Estimated by a model fitted to DFT

orthorhombic perovskite NaMgF3(101) grown on cubic RuSi(100) was studied in ML-estimated r2SCAN+rVV10, where its work of separation W_sep equals 0.56 J/m².
Within ML-estimated r2SCAN+rVV10, cubic LaZn(110) grown on tetragonal Mn2Au(110) is found to have a work of separation W_sep of 2.25 J/m².
Within ML-estimated r2SCAN+rVV10, hexagonal AuSn(0001) grown on Mn5Si3-type Y5Si3(0001) is found to have a work of separation W_sep of 3.3 J/m².
Pm-3m HoTl(111) on I4/mmm WSi2(110) was studied in ML-estimated r2SCAN+rVV10, where its work of separation W_sep equals 2.69 J/m².